Surrogate-model predictions

P63/mmc Be(0001) on R-3 ZnPtF6(01-12) by ML-estimated r2SCAN+rVV10 (remark: this method failed a lab check: work of separation) => work of separation 1.53 J/m²
orthorhombic Hf3AlN(001)/cubic ZrN(100) interface by ML-estimated r2SCAN+rVV10 => work of separation 2.49 J/m²
Al(111) on Ga-ended Ti2GaC(0001) (211 MAX structure) by ML-estimated r2SCAN+rVV10 (remark: this method has passed no lab check, and failed one on pairs that react) => work of separation 2.12 J/m²
cubic ScPt(110)/perovskite LaRhO3(100) interface by ML-estimated r2SCAN+rVV10 (remark: this method failed a lab check: work of separation) => work of separation 3.64 J/m²
rhombohedral B(01-12)/cubic RbBr(100) interface by ML-estimated r2SCAN+rVV10 => work of separation 0.6 J/m²
tetragonal PaAs2(001)/fcc Al(111) interface by ML-estimated r2SCAN+rVV10 => work of separation 1.29 J/m²
orthorhombic Cu2SnTe3(101)/cubic AcH2(111) interface by ML-estimated r2SCAN+rVV10 => work of separation 1.4 J/m²
hexagonal Y5Ge3(0001)/hexagonal Ti(0001) interface by ML-estimated r2SCAN+rVV10 => work of separation 2.87 J/m²